Estimated by a model fitted to DFT

ML-r2SCAN+rVV10 gives zirconia(110) (polar orthorhombic hafnia structure) covered by beryllium(0001) (remark: this method failed a lab check: a work of adhesion's change between two substrates) a work of separation (WoS) of 1.58 J/m².
ML-r2SCAN+rVV10 gives the R-3m bismuth selenide (0001)/I4/mmm barium orthoplumbate (001) interface a work of interfacial separation of 0.34 J/m².
ML-r2SCAN+rVV10 gives Cmcm ZrSi2(001) on P63/mmc Mg(10-11) a work of interfacial separation of 1.99 J/m².
ML-r2SCAN+rVV10 gives Cmcm SrSn(010) on P63/mmc Zr(10-10) a work of interfacial separation of 1.77 J/m².
ML-r2SCAN+rVV10 predicts that the Im-3m lithium(100)/P2_1/c lanthanum vanadate (010) interface (remark: this method failed a lab check: work of separation) has a work of interfacial separation of 1.35 J/m².
ML-r2SCAN+rVV10 gives the I-42d silver gallium sulfide (101)/Fm-3m magnesium selenide (100) interface a work of interfacial separation of 0.43 J/m².
ML-r2SCAN+rVV10 predicts that the P-62m palladium silicide (0001)/I4/mmm tungsten disilicide (101) interface has a work of interfacial separation of 3.14 J/m².
ML-r2SCAN+rVV10 gives molybdenum mononitride (0001) (δ-MoN structure) covered by sodium(110) (remark: this method has passed no lab check, and failed one on pairs that react) a work of separation (WoS) of 1.86 J/m².
ML-r2SCAN+rVV10 gives yttrium disilicate (111) (thortveitite structure) covered by hafnium(0001) (remark: this method failed a lab check: a work of adhesion's change between two substrates) a work of separation (WoS) of 1.64 J/m².
ML-r2SCAN+rVV10 gives R-3m LiPb(11-20) on Pm-3m SmRh(111) a work of interfacial separation of 1.91 J/m².
ML-r2SCAN+rVV10 predicts that Pb(111) on LiYF4(101) (scheelite structure) (remark: this method failed a lab check: a work of adhesion's change between two substrates) has a work of separation (WoS) of 0.29 J/m².
ML-r2SCAN+rVV10 gives the P4_2/n Zr3Si(110)/P6_3/mmc Nb2AlC(0001) interface a work of interfacial separation of 4.32 J/m².
ML-r2SCAN+rVV10 gives the Pm-3n Mo3Ga(110)/Pm-3m SrMg(100) interface a work of interfacial separation of 2.97 J/m².
ML-r2SCAN+rVV10 gives Fm-3m LaMg3(110) on P4/mmm FeNi(100) a work of interfacial separation of 2.99 J/m².
ML-r2SCAN+rVV10 predicts that Pm-3n Nb3Pt(111) on Im-3m Ta(111) has a work of interfacial separation of 4.57 J/m².
ML-r2SCAN+rVV10 gives the P-3m1 neodymium oxide (01-11)/P-6m2 gallium selenide (0001) interface a work of interfacial separation of 0.37 J/m².
ML-r2SCAN+rVV10 predicts that the Fm-3m tantalum nitride (100)/P6_3/mmc Zr2N2S(0001) interface (remark: this method failed a lab check: work of separation) has a work of interfacial separation of 2.43 J/m².
ML-r2SCAN+rVV10 predicts that Cd(0001) on V2C(110) (ζ-Fe2N structure) (remark: this method has passed no lab check, and failed one on pairs that react) has a work of separation (WoS) of 2.27 J/m².
ML-r2SCAN+rVV10 gives the Fm-3m terbium arsenide (100)/P4_2/ncm gold(I) bromide (001) interface (remark: this method failed a lab check: work of separation) a work of interfacial separation of 0.54 J/m².
ML-r2SCAN+rVV10 predicts that the P6_422 tantalum disilicide (10-10)/Pnnm Pd2B(010) interface has a work of interfacial separation of 3.51 J/m².
ML-r2SCAN+rVV10 gives the Cmcm Zr3AlN(001)/P6_3/mcm Zr5Si3(10-10) interface a work of interfacial separation of 3.07 J/m².
ML-r2SCAN+rVV10 gives the Pm-3m PaIr3(111)/P6_3/mmc copper(II) sulfide (0001) interface a work of interfacial separation of 2.43 J/m².
ML-r2SCAN+rVV10 gives the P4/mmm CoPt(100)/Pnma Ca3AsN(100) interface (remark: this method failed a lab check: work of separation) a work of interfacial separation of 2.44 J/m².
ML-r2SCAN+rVV10 gives the P-31m lithium hexafluorozirconate (10-11)/Immm Na2PtO2(011) interface a work of interfacial separation of 0.33 J/m².